- BaY$_{5}$Sb$_{2}$TeS$_{3}$ (Fmmm, orthorhombic): ML-r2SCAN+rVV10 ρλ along the most favorable axis 24.7 ×10⁻¹⁶ Ω m²
- ZnAg$_{7}$Pt$_{5}$Au$_{3}$ (I4/mmm, tetragonal): ML-r²SCAN ρλ along the most favorable axis 10.9 ×10⁻¹⁶ Ω m²
- TiNb14Fe6Co22Pt28 (C2): ML-r²SCAN ρλ along the most favorable axis 19.5 ×10⁻¹⁶ Ω m²
- Rh$_{3}$Pd$_{12}$Zn (P4/mmm, tetragonal): ML-r²SCAN ρλ along the most favorable axis 8.6 ×10⁻¹⁶ Ω m²
- HfSnSe$_{4}$ (P2/m, monoclinic): ML-r2SCAN+rVV10 ρλ along the most favorable axis 149 ×10⁻¹⁶ Ω m²
- RhPd$_{6}$Au$_{5}$ (Immm, orthorhombic): ML-r²SCAN ρλ along the most favorable axis 11.3 ×10⁻¹⁶ Ω m²
- Sr$_{9}$Mg$_{21}$Mn$_{6}$In$_{6}$Ir$_{2}$ (P2/m, monoclinic): ML-r²SCAN ρλ along the most favorable axis 28.4 ×10⁻¹⁶ Ω m²
- Gd$_{3}$Rh$_{2}$ (C2/m, monoclinic): ML-r²SCAN ρλ along the most favorable axis 19.7 ×10⁻¹⁶ Ω m²
- La$_{4}$Ti$_{2}$Al$_{3}$Ge$_{4}$Ru$_{2}$ (C2/m, monoclinic): ML-r²SCAN ρλ along the most favorable axis 29.0 ×10⁻¹⁶ Ω m²
- Ba$_{2}$MgIr$_{3}$Si$_{4}$ (P-4m2, tetragonal): ML-r²SCAN ρλ along the most favorable axis 11.4 ×10⁻¹⁶ Ω m²
- ZrNbCo (Ima2, orthorhombic): ML-r²SCAN ρλ along the most favorable axis 14.4 ×10⁻¹⁶ Ω m²
- Sc$_{5}$Tc$_{2}$Sb (I4/mcm, tetragonal): ML-r²SCAN ρλ along the most favorable axis 21.3 ×10⁻¹⁶ Ω m²
- ScZr3Rh4 (Pmmm): ML-r²SCAN ρλ along the most favorable axis 7.1 ×10⁻¹⁶ Ω m²
- Sc2TiIr4Al (I4/mmm): ML-r²SCAN ρλ along the most favorable axis 8.0 ×10⁻¹⁶ Ω m²
- Y$_{8}$CSi$_{3}$S$_{3}$ (R-3m, rhombohedral): ML-r²SCAN ρλ along the most favorable axis 38.9 ×10⁻¹⁶ Ω m²
- CoFe$_{3}$Rh$_{4}$ (R-3m, rhombohedral): ML-r²SCAN ρλ along the most favorable axis 11.3 ×10⁻¹⁶ Ω m²